Surrogate-model predictions

Q: What does estimated DFT-HSE06 give for In on Hf's site next to a vacancy of Hf in monoclinic HfO2 (space group P21/c)?
A: The binding energy (positive if they attract) (In_Hf(-1) + v_Hf(0) → In_Hf–v_Hf(-1)) is 0.23 eV.